## La5YO14N2 in Cm, No. 8
ML-r2SCAN results
formation energy: -2.66 eV atom⁻¹

## Fe2CoPd in Fm-3m
ML-r2SCAN results
formation energy: -0.04 eV atom⁻¹

## H2BOBr3 in P2_1/c, No. 14
ML-r²SCAN+rVV10 results
formation energy: -0.88 eV atom⁻¹

## AuHf5Sb3 in P31m, No. 157
ML-r2SCAN results
formation energy: -0.57 eV atom⁻¹